Predictions of a model fitted to DFT (not calculations).

ML-r²SCAN predicts that the (20-1) surface of Mo4C3 (C2/m) has a work function of 4.28 eV.

ML-r²SCAN gives Mg5AgGe (P4/mmm) a predicted band gap of 0.00 eV.

ML-r²SCAN predicts that Na3ReO4(OH)2 (P21/m) (remark: without LO-TO splitting) has a highest phonon wavenumber at q = 0 (without LO–TO splitting) of 3519 cm-1.

ML-r²SCAN gives the (10-1) surface of NbGe6 (P21/c) a work function of 4.60 eV.

ML-r2SCAN+rVV10 predicts that a Zn(10-10) contact to 1L α-In2Se3 (tetrahedral In down) has a W_ad (unrelaxed) of 0.31 J/m^2.

ML-r2SCAN+rVV10 predicts that YGe(001)/SiO2(100) [I-42d] (remark: this method failed a lab check) has a work of separation of 2.21 J/m^2.

ML-DD-RSH-CAM predicts that a vacancy on the P sublattice in Pd3Al8P14 (P21/c) (remark: further charges may be stable) has a transition level ε(-/0) measured from the VBM of 0.76 eV.

ML-r²SCAN gives Hf3ZrCu3P (C2/m) an E_f of -0.51 eV per atom.

ML-DD-r2SCANH with spin-orbit coupling gives CaGa2Te5Se (I-4) a predicted band gap of 1.52 eV.

ML-r2SCAN+rVV10 with HSE06 band edges predicts that the HfIr3(111)/LaRhO3(110) interface (remark: this method failed a lab check) has a Φ_Bn of 0.84 eV.

ML-HSE06 with spin–orbit coupling gives the AlGaP (Al fraction 0.8125)/In0.25Al0.25Ga0.5As0.3125P0.6875 heterojunction, coherently strained to (001)-oriented Ge (remark: this method failed a lab check) a conduction band step from Al0.8125Ga0.1875P to In0.25Al0.25Ga0.5As0.3125P0.6875 of 0.51 eV.

ML-r²SCAN predicts that Zr55Cu32Au13 metallic glass (remark: a learned potential made the glass) has an energy of formation of -0.15 eV per atom.